Surrogate-model predictions

1. theta-Al2O3 (C2/m), Ag on Al's site next to Zr on Al's site: ML-estimated DFT-HSE06 E_bind ((Ag_Al–Zr_Al)⁻ from Ag_Al²⁻ + Zr_Al⁺, energy released on pairing) 1.26 eV
2. zinc(II) selenide, Na at an interstitial site complexed with Si at the Se position (Naᵢ–Si_Se): estimated DFT-HSE06 E_bind (neutral pair from neutral constituents, energy released on pairing) 2 eV
3. zinc blende GeSi (#216), Na at an interstitial site complexed with Zn at the Ge position (Naᵢ–Zn_Ge), ordered alloy: estimated DFT-HSE06 E_bind ((Zn_Ge–Naᵢ)⁻ from Zn_Ge²⁻ + Naᵢ⁺, energy released on pairing) 0.86 eV
4. monoclinic hafnium dioxide (#14), P diffusing interstitially, q=+3: ML-DFT-HSE06 migration barrier 2.83 eV